Estimates from a network trained on simulations (not first-principles results)

[ML-r2SCAN meta-GGA] Cu2SrP2 in I4/mmm: imaginary dielectric function ε_2 (interband only) at 0.5 eV = 6.8
[ML-r2SCAN meta-GGA] ZrMnRhIr in F-43m: SOC-corrected formation energy = -0.76 eV atom⁻¹
[ML-r2SCAN meta-GGA] Ta6Sr5O20 in Cm: binding energy of the electron polaron = 247 meV
[ML-r²SCAN and r²SCAN+rVV10] Cs3CdIn4Sb7S19 in P-1: ε_0 − ε_∞ = 10.5
[ML-r2SCAN meta-GGA] Zn2Ru4ReGe in P4/mmm: 550 nm reflectance = 56.9 %
[ML-r²SCAN+rVV10] YLiNa2Sb2 in Ibam: electron effective mass along [001] = 0.69 mₑ
[ML-r2SCAN meta-GGA] BeAs in Pbca: elastic tensor component C66 = 56.0 GPa
[ML-DD-RSH-CAM] BaSbO2Cl in Cmcm, iron replacing antimony (remark: further charges may be stable): (0/1−) charge transition level below the CBM = 2.48 eV